Machine-learning estimates, not calculations

compound & theory & remark & work of interfacial separation [J m-2] \\
\hline
P4/mmm TiAl(001) on R-3m CdCl2(0001) & surrogate r2SCAN+rVV10 & this method failed a lab check: work of separation & 2 \\
α-Ga(001)/D03 LaMg3(100) & surrogate r2SCAN+rVV10 & - & 2.1 \\
tetragonal molybdenum dioxide (100)/hexagonal LiPd(10-10) & surrogate r2SCAN+rVV10 & - & 1.4 \\
monoclinic Ni3Sn4(100)/tetragonal thorium oxyselenide (001) & surrogate r2SCAN+rVV10 & this method failed a lab check: work of separation & 1.3 \\
hexagonal pentatitanium trisilicide (0001)/gallium selenide (0001) (P6_3/mmc) & surrogate r2SCAN+rVV10 & this method failed a lab check: work of separation & 0.9 \\
bcc lithium(111)/orthorhombic titanium digermanide (001) & surrogate r2SCAN+rVV10 & - & 1.9 \\
cubic titanium nitride (100)/C15 NdMg2(110) & surrogate r2SCAN+rVV10 & - & 1.6 \\
tetragonal Hf3Te2(001)/tetragonal lanthanum oxybromide (001) & surrogate r2SCAN+rVV10 & this method failed a lab check: work of separation & 0.2 \\
double perovskite tricalcium tungstate (001)/tetragonal copper gallium diselenide (110) & surrogate r2SCAN+rVV10 & - & 1 \\
P63/mmc NbSe2(0001) on P4/nmm SrHCl(001) & surrogate r2SCAN+rVV10 & this method failed a lab check: work of separation & 0.2 \\
cubic LaPd3(110)/tetragonal platinum(II) sulfide (101) & surrogate r2SCAN+rVV10 & this method failed a lab check: work of separation & 2.4 \\
tetragonal ditungsten boride (001)/fcc aluminum(100) & surrogate r2SCAN+rVV10 & - & 4.7 \\